{"formula": "PtSn4/ZnO (0001)", "xc": "ML-r²SCAN with HSE06 band edges", "remark": "this method failed a lab check", "Schottky barrier to the conduction band [eV]": -0.1}
{"formula": "HfMo2 on AlN(0001)", "xc": "ML-r²SCAN with HSE06 band edges", "remark": "this method failed a lab check", "Schottky barrier to the conduction band [eV]": 3.1}
{"formula": "Nb5Si3/GaSb (100)", "xc": "ML-r²SCAN with HSE06 band edges", "remark": "this method failed a lab check", "Schottky barrier to the conduction band [eV]": 0.4}
{"formula": "VPt2 on SiGe(110)", "xc": "ML-r²SCAN with HSE06 band edges", "remark": "this method failed a lab check", "Schottky barrier to the conduction band [eV]": 0.8}
{"formula": "Re3B/AlGaN2 (000-1)", "xc": "ML-r²SCAN with HSE06 band edges", "remark": "this method failed a lab check", "Schottky barrier to the conduction band [eV]": 1.5}
{"formula": "HfGa2/3C-SiC (100)", "xc": "ML-r²SCAN with HSE06 band edges", "remark": "this method failed a lab check", "Schottky barrier to the conduction band [eV]": 0.5}
{"formula": "ScSb/AlN (0001)", "xc": "ML-r²SCAN with HSE06 band edges", "remark": "this method failed a lab check", "Schottky barrier to the conduction band [eV]": 2.4}
{"formula": "YB12/diamond (111)", "xc": "ML-r²SCAN with HSE06 band edges", "remark": "this method failed a lab check", "Schottky barrier to the conduction band [eV]": 4.6}
{"formula": "Hf3Rh5/Ge (111)", "xc": "ML-r²SCAN with HSE06 band edges", "remark": "this method failed a lab check", "Schottky barrier to the conduction band [eV]": 0.6}
{"formula": "LaZn4/6H-SiC (0001)", "xc": "ML-r²SCAN with HSE06 band edges", "remark": "this method failed a lab check", "Schottky barrier to the conduction band [eV]": 0.9}
{"formula": "MoP/3C-SiC (100)", "xc": "ML-r²SCAN with HSE06 band edges", "remark": "this method failed a lab check", "Schottky barrier to the conduction band [eV]": 0.5}
{"formula": "NbTe2/4H-SiC (000-1)", "xc": "ML-r²SCAN with HSE06 band edges", "remark": "this method failed a lab check", "Schottky barrier to the conduction band [eV]": 1.6}
{"formula": "VCoSi/Si (100), with Ca segregated at the interface", "xc": "ML-r²SCAN with HSE06 band edges", "remark": "this method failed a lab check", "Schottky barrier to the conduction band [eV]": 0.4}
{"formula": "HfGa3/GaN (000-1)", "xc": "ML-r²SCAN with HSE06 band edges", "remark": "this method failed a lab check", "Schottky barrier to the conduction band [eV]": 0.7}
{"formula": "Ti5Sn3 on α-Ga2O3(0001)", "xc": "ML-r²SCAN with HSE06 band edges", "remark": "this method failed a lab check", "Schottky barrier to the conduction band [eV]": 0.1}
{"formula": "WB2 on Si(110)", "xc": "ML-r²SCAN with HSE06 band edges", "remark": "this method failed a lab check", "Schottky barrier to the conduction band [eV]": 0.5}